Predictions of a model fitted to DFT for known or invented materials.

When Cl dissolved in Co at 800 K is calculated with ML-DFT (r2SCAN), the ΔG_seg at grain boundaries is -1.22 eV.
When La in Ta at 700 K is calculated with ML-DFT (r2SCAN), the ΔG_seg at grain boundaries is -1.33 eV.